Rough figures, taken from calculations and perturbed at random.

What does approximate r2SCAN+rVV10 with HSE06 band edges give for the electron barrier from the lower sheet into the upper of the BiOCl/LaOBr vdW heterojunction? -2.4 eV.
Turning to the HfSeS/PtSSe vdW heterojunction, the approximate r2SCAN+rVV10 with HSE06 band edges electron barrier from the lower sheet into the upper amounts to -0.84 eV.
Our approximate r2SCAN+rVV10 with HSE06 band edges estimate of the electron barrier from the lower sheet into the upper for the GaS/Mo0.75W0.25S2 vdW heterojunction is about 0.76 eV.
In the case of the PtSeS/PdS2 vdW heterojunction, the electron barrier from the lower sheet into the upper from approximate r2SCAN+rVV10 with HSE06 band edges is about -0.41 eV.
Modelling the CH/In2Se3-tet vdW heterojunction with approximate r2SCAN+rVV10 with HSE06 band edges, one finds that the electron barrier from the lower sheet into the upper is about 2.81 eV.
Next is the In2Se3-oct/GeS vdW heterojunction (remark: unreliable, as it has next to no gap), where approximate r2SCAN+rVV10 with HSE06 band edges puts the electron barrier from the lower sheet into the upper at -1.99 eV.
As for WSeS on ZrSSe, the electron barrier from the lower sheet into the upper with approximate r2SCAN+rVV10 with HSE06 band edges comes out at 0.79 eV.
Checked the approximate r2SCAN+rVV10 with HSE06 band edges electron barrier from the lower sheet into the upper for the CaFI/MoSe2 vdW heterojunction and got 1.81 eV.
In the case of MgAl2S4 on ZrSe3, the electron barrier from the lower sheet into the upper from approximate r2SCAN+rVV10 with HSE06 band edges is about 1.54 eV.
With exchange and correlation described by approximate r2SCAN+rVV10 with HSE06 band edges, the electron barrier from the lower sheet into the upper for SnSe2 on GaTe is about -1.53 eV.
Estimated electron barrier from the lower sheet into the upper for HfSeS on Mo0.75W0.25S2 (approximate r2SCAN+rVV10 with HSE06 band edges): -0.5 eV.
The approximate r2SCAN+rVV10 with HSE06 band edges electron barrier from the lower sheet into the upper for GaSe on CdPSe3 is 0.40 eV.
Turning to the GeS/BiOI vdW heterojunction, the approximate r2SCAN+rVV10 with HSE06 band edges electron barrier from the lower sheet into the upper amounts to 1.67 eV.
Based on approximate r2SCAN+rVV10 with HSE06 band edges, the electron barrier from the lower sheet into the upper for the SnSe/BiBrTe vdW heterojunction is estimated at about 1.7 eV.
Approximate r2SCAN+rVV10 with HSE06 band edges | the SnSe2/HfS3 vdW heterojunction | electron barrier from the lower sheet into the upper | -0.2 eV
The predicted electron barrier from the lower sheet into the upper for the BiITe/WSeS vdW heterojunction, using approximate r2SCAN+rVV10 with HSE06 band edges, is about -0.66 eV.
We consider WSTe on MoTeS (remark: unreliable, as it has next to no gap), for which the approximate r2SCAN+rVV10 with HSE06 band edges electron barrier from the lower sheet into the upper is about 1.53 eV.
